A fitted model's guesses (not simulated directly).

ML-r²SCAN predicts that amorphous Co77B8Fe10Zr5 (remark: a learned potential made the glass; the modulus is about 15% above a fully relaxed glass's) has a Young's modulus (Y) of 154 GPa.
ML-r2SCAN+rVV10 gives amorphous Si55Y36O9 at 2.531 g/cm³ (remark: a learned potential made the glass) a Young's modulus (Y) of 102 GPa.
ML-r2SCAN+rVV10 gives melt-quenched amorphous 52.7In₂O₃–21.4SiO₂–19.8SnO₂–6.1HfO₂ (mol%) (remark: a learned potential made the glass) a Young's modulus (Y) of 105 GPa.
ML-r2SCAN+rVV10 predicts that melt-quenched amorphous 63Al₂O₃–21B₂O₃–16In₂O₃ (mol%) (remark: a learned potential made the glass) has a Young's modulus (Y) of 126 GPa.